Approximate values from a learned model (not first-principles results):

[ML-r²SCAN+rVV10 with HSE06 band edges] LiBaBiS3 in Pnma, orthorhombic, S self-interstitial, in the growth limit that most favours this defect (remark: further charges may be stable): formation energy (E_F = E_g/2) = 1.2 eV
[ML-r2SCAN] BaCa2MgSi2O8 in P-3m1, trigonal, neutral Mg-site vacancy, under magnesium-rich conditions: defect formation enthalpy ΔH_f = 9.9 eV
[ML-r²SCAN+rVV10 with HSE06 band edges] BiOI monolayer supported on MoSi2(110) (remark: this method failed a lab check): Schottky barrier to the conduction band = -0.6 eV
[ML-r2SCAN] Pd2Si/GaN(0001) interface: interfacial energy = 1.7 J m⁻²